Estimates for ideal, clean interfaces

When an orthorhombic Cr₃C₂(001)/cubic ScAs(100) stack is calculated with ML-predicted r2SCAN+rVV10, the ideal work of separation is 2.89 J/m^2. We ran ML-predicted r2SCAN+rVV10 on Pt(001) on C-ended W2C(110) (ζ-Fe2N structure) (remark: this method has passed no lab check, and failed one on pairs that react) and found that its ideal work of separation is 3.95 J/m^2. When P-6m2 NbN(10-11) on Pmmn Ag3Sn(100) is calculated with ML-predicted r2SCAN+rVV10, the ideal work of separation is 2.72 J/m^2. When a C15 ScNi₂(111)/orthorhombic RbO(001) stack is calculated with ML-predicted r2SCAN+rVV10 (remark: this method failed a lab check: work of separation), the ideal work of separation is 0.51 J/m^2. We ran ML-predicted r2SCAN+rVV10 on a film of TiAl(101) on CoSi₂(110) (fluorite structure) (remark: this method has passed no lab check, and failed one on pairs that react) and found that its ideal work of separation is 3.57 J/m^2. When an orthorhombic YGe₃(010)/hexagonal NbAu₂(101̄0) stack is calculated with ML-predicted r2SCAN+rVV10, the ideal work of separation is 4.12 J/m^2. We ran ML-predicted r2SCAN+rVV10 on a body-centered tetragonal In(101)/cubic SrCl₂(111) stack (remark: this method failed a lab check: work of separation) and found that its ideal work of separation is 0.21 J/m^2. We ran ML-predicted r2SCAN+rVV10 on a film of Sc(0001) on Re-terminated ReB₂(0001) (rhenium diboride structure) (remark: this method has passed no lab check, and failed one on pairs that react) and found that its ideal work of separation is 4.47 J/m^2. When a cubic Nb₃Al₂C(110)/cubic PtAl(110) stack is calculated with ML-predicted r2SCAN+rVV10, the ideal work of separation is 4.21 J/m^2. When I4/mcm Nb5Ge3(110) on Pm-3m KTaO3(110) is calculated with ML-predicted r2SCAN+rVV10 (remark: this method failed a lab check: work of separation), the ideal work of separation is 1.68 J/m^2. When a cubic LaRh₂(110)/orthorhombic ZrGe₂(010) stack is calculated with ML-predicted r2SCAN+rVV10, the ideal work of separation is 3.49 J/m^2. We ran ML-predicted r2SCAN+rVV10 on Ce(111) on RuO2(101) (rutile structure) (remark: this method has passed no lab check, and failed one on pairs that react) and found that its ideal work of separation is 5.29 J/m^2. We ran ML-predicted r2SCAN+rVV10 on P4/mmm MnAl(001) on Pca21 ZrO2(110) (remark: this method failed a lab check: work of separation) and found that its ideal work of separation is 1.91 J/m^2. We ran ML-predicted r2SCAN+rVV10 on P63/mmc Ti3AlC2(0001) on F-43m InSb(111)B (remark: this method failed a lab check: work of separation) and found that its ideal work of separation is 3.18 J/m^2. We ran ML-predicted r2SCAN+rVV10 on a hexagonal NbAu₂(112̄0)/cubic BaNbO₃(100) stack and found that its ideal work of separation is 2.13 J/m^2. We ran ML-predicted r2SCAN+rVV10 on a cubic CoGa(110)/L21 Co₂FeAl(111) stack and found that its ideal work of separation is 3.35 J/m^2. When an orthorhombic InI(010)/SiO₂(100) [I4̄2d] stack is calculated with ML-predicted r2SCAN+rVV10, the ideal work of separation is 1.08 J/m^2. When a cubic LuS(100)/cubic RhSi(100) stack is calculated with ML-predicted r2SCAN+rVV10, the ideal work of separation is 2.18 J/m^2. When a hexagonal LaCu₂(101̄0)/CaCu5-type YCo₅(101̄0) stack is calculated with ML-predicted r2SCAN+rVV10, the ideal work of separation is 3.54 J/m^2. We ran ML-predicted r2SCAN+rVV10 on I4/mmm ZrH2(101) on F-43m BAs(110) (remark: this method failed a lab check: work of separation) and found that its ideal work of separation is 1.91 J/m^2. When Au(001) on HfO2(001) (tetragonal zirconia structure) is calculated with ML-predicted r2SCAN+rVV10 (remark: this method failed a lab check: a work of adhesion's change between two substrates), the ideal work of separation is 0.66 J/m^2. When a hexagonal CdSe(0001)A/rhombohedral MnTiO₃(0001) stack is calculated with ML-predicted r2SCAN+rVV10, the ideal work of separation is 0.76 J/m^2. We ran ML-predicted r2SCAN+rVV10 on a L12 VIr₃(110)/hexagonal HfB₂(0001) stack and found that its ideal work of separation is 6.55 J/m^2. We ran ML-predicted r2SCAN+rVV10 on a film of Ce(111) on Mg-terminated MgB₂(0001) (aluminium diboride structure) (remark: this method has passed no lab check, and failed one on pairs that react) and found that its ideal work of separation is 2.01 J/m^2. When a cubic BeS(111)B/hexagonal InN(0001)A stack is calculated with ML-predicted r2SCAN+rVV10, the ideal work of separation is 3.35 J/m^2. We ran ML-predicted r2SCAN+rVV10 on a cubic AcH₂(111)/MAX-phase V₂GaC(0001) stack and found that its ideal work of separation is 2.28 J/m^2. When P42/mnm GeO2(100) on P-3m1 Hf2N2S(01-11) is calculated with ML-predicted r2SCAN+rVV10, the ideal work of separation is 0.82 J/m^2. We ran ML-predicted r2SCAN+rVV10 on P63/mmc Pt2B(10-10) on Fm-3m YB12(111) and found that its ideal work of separation is 3.73 J/m^2. When a C15 YRh₂(110)/B2 TiRe(110) stack is calculated with ML-predicted r2SCAN+rVV10, the ideal work of separation is 4.62 J/m^2. When I4/mmm ZrAl3(101) on Pnma Ni2Si(001) is calculated with ML-predicted r2SCAN+rVV10, the ideal work of separation is 3.66 J/m^2. We ran ML-predicted r2SCAN+rVV10 on a cubic RhSi(110)/hexagonal Zr₅Ge₃(101̄0) stack and found that its ideal work of separation is 3.69 J/m^2. When P63/mmc Er(10-10) on Cmce Ga(001) is calculated with ML-predicted r2SCAN+rVV10, the ideal work of separation is 2.82 J/m^2.